Within ML-r2SCAN, a-HfO<sub>2</sub> covered by Ir<sub>3</sub>Y (remark: a learned potential made the glass; this method failed a lab check) is found to have an effective work function (EWF) of 3.95 eV. Within ML-r2SCAN, a-HfO<sub>2</sub> covered by CoMo (remark: a learned potential made the glass; this method failed a lab check) is found to have an effective work function (EWF) of 4.06 eV. a-SiO<sub>2</sub> covered by largely disordered Pb<sub>3</sub>Ti was studied in ML-r2SCAN (remark: a learned potential made the glass; this method failed a lab check), where its effective work function (EWF) equals 3.89 eV. Within ML-r2SCAN, a-ZrO<sub>2</sub> covered by CuOs (remark: a learned potential made the glass; this method failed a lab check) is found to have an effective work function (EWF) of 4.19 eV. Ni3Mn on amorphous ZrO2 was studied in ML-r2SCAN (remark: a learned potential made the glass; this method failed a lab check), where its effective work function (EWF) equals 4.34 eV. Within ML-r2SCAN, a-HfO<sub>2</sub> covered by HfPb (remark: a learned potential made the glass; this method failed a lab check) is found to have an effective work function (EWF) of 3.62 eV. Within ML-r2SCAN, a-ZrO<sub>2</sub> covered by crystalline Nb<sub>3</sub>YN<sub>4</sub>, with 2 interfacial O atoms per nm² (remark: a learned potential made the glass; this method failed a lab check) is found to have an effective work function (EWF) of 3.97 eV. crystalline Ti3AuN4 on top of amorphous HfO2 was studied in ML-r2SCAN (remark: a learned potential made the glass; this method failed a lab check), where its effective work function (EWF) equals 3.98 eV. Within ML-r2SCAN, Tc3Si on amorphous HfO2 (remark: a learned potential made the glass; this method failed a lab check) is found to have an effective work function (EWF) of 4.12 eV. a-SiO<sub>2</sub> covered by largely disordered Mg was studied in ML-r2SCAN (remark: a learned potential made the glass; this method failed a lab check), where its effective work function (EWF) equals 3.26 eV. Within ML-r2SCAN, Co3Rh on amorphous HfO2 (remark: a learned potential made the glass; this method failed a lab check) is found to have an effective work function (EWF) of 4.42 eV. Within ML-r2SCAN, a-Al<sub>2</sub>O<sub>3</sub> covered by Al<sub>3</sub>Ba (remark: a learned potential made the glass; this method failed a lab check) is found to have an effective work function (EWF) of 3.32 eV. Within ML-r2SCAN, a-SiO<sub>2</sub> covered by crystalline MoWN<sub>2</sub> (remark: a learned potential made the glass; this method failed a lab check) is found to have an effective work function (EWF) of 4.44 eV. a-Al<sub>2</sub>O<sub>3</sub> covered by AlLa was studied in ML-r2SCAN (remark: a learned potential made the glass; this method failed a lab check), where its effective work function (EWF) equals 3.37 eV. a-HfO<sub>2</sub> covered by Ti<sub>3</sub>La, with 7 interfacial O atoms per nm² was studied in ML-r2SCAN (remark: a learned potential made the glass; this method failed a lab check), where its effective work function (EWF) equals 3.32 eV. Within ML-r2SCAN, a-ZrO<sub>2</sub> covered by crystalline Mo<sub>3</sub>Zr, with 2 interfacial O atoms per nm² (remark: a learned potential made the glass; this method failed a lab check) is found to have an effective work function (EWF) of 3.81 eV.